{"compound": "MnCu4(001)", "space_group": "No. 14", "method": "ML-r2SCAN", "adsorption energy of OH by r2SCAN [eV]": -0.53}
{"compound": "Ta7N9", "space_group": "Immm", "system": "(100) surface", "method": "ML-r2SCAN", "adsorption energy of OOH by r2SCAN [eV]": 1.85}
{"compound": "ErAlCo2Si3", "space_group": "Pmn21", "system": "(010) surface", "method": "an ML model of the study of adsorption in HSE06+D4 (starting from r²SCAN's structures)", "adsorption energy of O by HSE06+D4 [eV]": -1.75}
{"compound": "La6Si7Br3(001)", "space_group": "No. 59", "method": "ML-RPBE", "adsorption energy of H by RPBE [eV]": 0.03}
{"compound": "YHf2In4(103)", "space_group": "No. 139", "method": "an ML model of the study of adsorption in HSE06+D4 (starting from r²SCAN's structures)", "adsorption energy of O by HSE06+D4 [eV]": -2.63}
{"compound": "LuAgTe2", "space_group": "P-421m", "system": "(001) surface", "method": "ML-RPBE", "adsorption energy of H by RPBE [eV]": 1.28}
{"compound": "Dy3Ga2Y3(001)", "space_group": "No. 63", "method": "ML-r2SCAN", "adsorption energy of S by r2SCAN [eV]": -3.88}
{"compound": "Ag2FeSiSe4(231)", "space_group": "No. 46", "method": "ML-RPBE", "adsorption energy of H by RPBE [eV]": 0.14}